## monolayer BiOCl on Cd(10-10)
ML-r2SCAN+rVV10 with HSE06 band edges results
remark: this method failed a lab check
electron barrier: -0.29 eV

## monolayer MoS2 on W(111)
ML-r2SCAN+rVV10 with HSE06 band edges results
remark: this method failed a lab check
electron barrier: 0.72 eV